Task: estimate the ML-r²SCAN result for CoFe4Y3As13 (Im-3).
Answer: C12 49 GPa

Q: What does ML-r²SCAN give for RhO5B4 (C2/m)?
A: The C12 is 60 GPa.

Task: estimate the ML-r²SCAN result for V6Ga5 (C2/c).
Answer: C12 69 GPa

Task: estimate the ML-r²SCAN result for MoPa2MnO8 (I-4m2).
Answer: C12 101 GPa

Q: What does ML-r²SCAN give for Mg5Ir19P12 (P-62m)?
A: The C12 is 184 GPa.

Q: What does ML-r²SCAN give for Ru3Bi3Cu8O21 (C2/c)?
A: The C12 is 94 GPa.

Task: estimate the ML-r²SCAN+U result for MgMnO(PO4) (Cc).
Answer: C12 77 GPa

Task: estimate the ML-r²SCAN result for thallous formate (TlHCO2) (Pnna).
Answer: C12 12 GPa